ML estimates (not first-principles results).

Calculations on the lanthanum gold silicide La2AuSi3 (Fmmm, orthorhombic) with ML-r²SCAN yield a ΔE_f of -0.89 eV/atom.
Calculations on a pair of As_Nb and Nb_As antisite defects in AsNb3S6 (P6322, hexagonal) (charge: 0) with ML-r²SCAN yield a ΔE for site exchange of a nearby atom pair of 2.87 eV.
Calculations on the (10-11) surface of Zr2TiSi3Sn2B (P3m1, trigonal) with ML-PBEsol yield a workfunction of 4.33 eV.
With ML-r2SCAN+rVV10, we obtain for a dilute Sn solute in C (P63/mmc) a solution energy relative to the elemental solute of 7.28 eV.
Calculations on La2Si2O7 (P1, triclinic) with ML-HSE06 yield an electronic dielectric constant of 3.21.
With ML-r²SCAN, we obtain for Mg4Be3Ga4 intermetallic (P2/m, monoclinic) a ΔE_f of -0.02 eV/atom.
Calculations on a VSn2 contact to Ge (111) with ML-r2SCAN with HSE06 band edges (remark: this method failed a lab check) yield an n-type Schottky barrier of 0.71 eV.
With ML-r²SCAN, we obtain for the (0001) surface of CsNaSeF6 (P312) an E_surf of 0.17 J/m².
With ML-r²SCAN, we obtain for amorphous gallium-tellurium-selenium (33 at.% Ga, 11 at.% Te and 56 at.% Se) (remark: a learned potential made the glass) a static k value of 12.7.
Calculations on the lanthanum oxide LaO2 (P23, cubic) with ML-r²SCAN yield a static dielectric constant ε_0 of 16.3.
With ML-r2SCAN+rVV10, we obtain for the TaNi2Te3 bilayer (remark: this method failed a lab check) an energy per unit area required to separate the layers of 0.354 J/m².
Calculations on the H interstitial in ordered Hf0.25Zr0.75O2 (P1, triclinic) with an ML model of the study of a defect (r2SCAN, against HSE06's band edges) (remark: further charges may be stable) yield a formation energy of the defect with the Fermi level at mid-gap, under growth conditions that favour it of 0.96 eV.
Calculations on the Pt (110)/1L arsenene contact with ML-r2SCAN+rVV10 with HSE06 band edges (remark: this method failed a lab check) yield an n-type Schottky barrier of 0.88 eV.
With ML-r2SCAN+rVV10, we obtain for C18H28Cl2 (P-1, triclinic) a predicted bandgap energy of 4.19 eV.
Calculations on Sr2ScAl10Ir7 intermetallic (Cm, monoclinic) with ML-r²SCAN yield a shear elastic modulus of 60 GPa.
With ML-r²SCAN, we obtain for the ZrO2–crystalline W3Ag interface, with 2 O/nm² at the interface (remark: a learned potential made the glass) a W_sep (unrelaxed) of 3.01 J/m².
Calculations on iron-nickel-titanium metallic glass (61 at.% Fe, 33 at.% Ni and 6 at.% Ti) with ML-r²SCAN (remark: a learned potential made the glass) yield a formation energy E_f of 0.02 eV/atom.
With ML-r²SCAN, we obtain for a-SiO2/(Lu,Pm)O_x/a-HfO2 (Lu:Pm = 75:25 in the interlayer) (remark: a learned potential made the glass; this method failed a lab check; the HfO2 is largely crystalline) a ΔV_T of -0.315 V.
With ML-r²SCAN, we obtain for the radium gallium oxide RaGa2O4 (Cc, monoclinic) an average electron effective mass of 0.36 m0.
With ML-r2SCAN+rVV10, we obtain for the (100) surface of shortite Na2Ca2C3O9 (from the bulk band edges) an IP of 5.81 eV.
With ML-r²SCAN, we obtain for fergusonite NbDyO4 (T/K = 300) a phonon thermal conductivity of the isotopically pure crystal of 4.8 W/mK.
With ML-r2SCAN+rVV10, we obtain for a-Ta20.4Ge7.9Sr6.2O50.4N15.1 (remark: a learned potential made the glass) a formation energy E_f of -2.44 eV/atom.
With ML-r²SCAN, we obtain for the dysprosium scandium sulfide Dy3ScS6 (Pm, monoclinic) an isotope-pure κ_ph at T = 300 K, averaged over directions (BTE, r2SCAN) of 2.63 W/mK.
Calculations on Zr3Pb on amorphous Al2O3 with ML-r²SCAN (remark: a learned potential made the glass) yield a W_sep (unrelaxed) of 1.55 J/m².
With ML-r²SCAN, we obtain for LaNaSb2O7 (Imma, orthorhombic) a shear elastic modulus of 91 GPa.
Calculations on a pair of Cu_Co and Co_Cu antisite defects in copper cobalt selenide CuCo2Se4 (Fd-3m, cubic) (charge: 0) with ML-r²SCAN yield a ΔE for site exchange of a nearby atom pair of 1.03 eV.
With ML-r²SCAN, we obtain for the Al2O3–crystalline ReTi interface (remark: a learned potential made the glass) a W_sep (unrelaxed) of 3.69 J/m².
Calculations on V2Ni3Ge3TeRu3 (Amm2) with ML-r²SCAN yield a room-temperature resistivity of 93 uOhm cm.
With ML-r²SCAN, we obtain for the (010) surface of sodium vanadium oxide Na5VO5 (C2/m, monoclinic) an IP of 3.70 eV.
Calculations on the hafnium titanium gallium nitride Hf3Ti3Ga2N8 (I-4m2, tetragonal) with ML-r²SCAN yield a plasma energy ħω_p (r2SCAN) of 4.13 eV.
With ML-r2SCAN+rVV10, we obtain for R-3m Bi2Te3(0001) on Pnma BaCu2Se2(101), fit 2 (remark: this method failed a lab check) a work per unit area to separate the interface into two free surfaces of 0.44 J/m².
With ML-r2SCAN+rVV10, we obtain for amorphous N71Ni20Mg9 oxide (remark: a learned potential made the glass) a mass density ρ_m of 3.58 g/cm3.